# Surrogate-model predictions for real and hypothetical materials

[ML-r2SCAN on a learned potential's paths] AuHgTl in Fmmm, Au interstitial migration, path: the easiest: migration energy ΔE_m = 0.15 eV
[ML-HSE06] Ag8Cd3MnGe4O16 in Imm2: estimated energy gap = 0.65 eV